Within ML-r2SCAN, Ca$_3$Cr$_3$Pt$_3$Rh$_5$ (space group P$\bar{3}$m1) is found to have a lowest plasma frequency ω$_p$ of 1.80 eV.
Ga$_2$CO (space group R$\bar{3}$m) was studied in ML-r2SCAN, where its ε$_{ionic}$ equals 15.4.
Within ML-r2SCAN+rVV10, NaTlBi$_4$ (space group Pmmm) is found to have a total DOS at the Fermi energy of 0.422 per eV per atom.
Within ML-r2SCAN+rVV10 and HSE06, Ce$_2$Tl$_2$Te$_3$S (space group Cmce) is found to have an integrated molar absorption coefficient of the strongest IR band of 628 km/mol.
Within ML-r2SCAN + spin-orbit coupling, C2H20ZnN6O12S2 (space group P-1) is found to have a conduction-band spin-splitting coefficient α of 0.0000 eV Å.
Within ML-r2SCAN, IrPdGe (space group Pnma) is found to have an interband ε$_2$ at 0.75 eV of 39.1.
Ca$_2$La$_3$In$_{15}$Cu (space group R$\bar{3}$m) was studied in ML-r2SCAN, where its spectral width of the hyperbolic regime equals 0.000 eV.
Within ML-r2SCAN, Y$_{10}$W$_3$O$_{24}$ (space group C2) is found to have a maximum polar-mode LO frequency ω$_{LO}$ of 836 cm⁻¹.
HgMg$_2$O$_3$ (space group Cc) was studied in ML-r2SCAN + spin-orbit coupling, where its band gap E$_g$ including spin-orbit coupling (r2SCAN) equals 1.15 eV.
Rb4Ag2BiSb (space group Amm2) was studied in ML-r2SCAN+rVV10, where its cohesion energy equals 2.30 eV per atom.
Within ML-r2SCAN, Ba(AsF$_6$)F (space group P$\bar{1}$) is found to have a K/μ of 2.10.
Sr2ScAu3Ge4 (space group P-4m2) was studied in ML-r2SCAN, where its reflectivity at 650 nm equals 50.1 %.